Machine-learning estimates for materials that may not exist (not calculations)

We ran ML-r2SCAN+rVV10 with HSE06 band edges on rhombohedral B$_{6}$As (0001)/monoclinic NdSe$_{2}$ (100) (remark: 4f levels left out) and found that its VBM of B$_{6}$As relative to NdSe$_{2}$ is -1.39 eV.

We ran ML-r2SCAN on orthorhombic NiGaSi$_{2}$ [Cmcm, No. 63] and found that its plasma frequency ω$_{p}$ is 5.40 eV.

When the (118) surface of La2B5 [P-4m2] is calculated with ML-PBEsol, the surface energy γ is 1.37 J/m².

When a neutral Ca vacancy in SrCa3Cu2 [C2/m] (Ca-rich) is calculated with ML-r2SCAN, the defect formation energy is 1.32 eV.